1. V$_{2}$Fe$_{5}$Ni intermetallic (space group #115): ML-r2SCAN intensity reflection coefficient at 550 nm 56.9 %
2. Rh$_{2}$HfSn intermetallic (space group #225): ML-r2SCAN intensity reflection coefficient at 550 nm 40.4 %
3. Hf$_{2}$Ge$_{2}$Sn$_{3}$ (space group #63): ML-r2SCAN intensity reflection coefficient at 550 nm 61.3 %
4. BaSr$_{2}$Ga$_{2}$Al$_{3}$ intermetallic (space group #194): ML-r2SCAN intensity reflection coefficient at 550 nm 53.0 %